Surrogate-model predictions

rhombohedral RbTmO2(10-14) with a trigonal MgBr2(0001) overlayer; ML-estimated r2SCAN+rVV10; interface separation energy: 0.28 J/m2
tetragonal TiH2(101) with an AlB2-type YbSi2(10-11) overlayer; ML-estimated r2SCAN+rVV10; interface separation energy: 1.7 J/m2
Pa-3 PdSb2(100) on Im-3m Mo(110); ML-estimated r2SCAN+rVV10; interface separation energy: 2.63 J/m2
cubic SrTe(100) with a TiSi2-type RuAl2(111) overlayer; ML-estimated r2SCAN+rVV10; interface separation energy: 0.71 J/m2